Estimates, from a fitted model

material=K0.02Na0.98I, property=ML-estimated bulk modulus B, value=17.1 GPa

entry: Cs3Tl2Cd3SnCl15 | ML-estimated highest zone-centre phonon frequency | 300 cm⁻¹

ML-estimated bulk modulus [CsCr2Ga2Pd2] = 45.9 GPa

OK so NaInSiGeO6 has an ML-estimated band gap of 5.5 eV.

Property summary for Cs3Ga3Ge7Se20: ML-estimated band gap, 2.21 electron-volts.

OK so Ni3CF7 has an ML-estimated formation enthalpy of -1.9 eV/at..

The ML-estimated mean atomic volume exhibited by Hf3Er2Rh9 is 16.43 Å³.

Subject: TeSbS ML-estimated average volume per atom
Hi, the value is 27.8 Å³ per atom.

The ML-estimated second-order elastic constant C13 of Mn1.31Sn2.69 takes the value 22.1 GPa.

The ML-estimated atomic volume of TmPdSb is generally given as 22.0 Å^3.

B2Te2S5 is characterized by an ML-estimated bulk modulus of 14 GPa.

IIRC the ML-estimated bulk modulus of Pr4Al7Si5 (space group I4/mmm) is around 68 GPa.

Using orthorhombic K3Sn4Au (Pmmn)? Its ML-estimated volume per atom is 34 Å³/atom.

Actually the ML-estimated highest zone-center phonon frequency of Fe2.667V0.04Mg0.253Mn0.019Al0.021O4 is 85 meV.

HGa(GeO3)2 is associated with an ML-estimated volume modulus of 72 GPa.

The ML-estimated Debye temperature of Eu2Ga2TeIr2S9 is generally given as 260 K.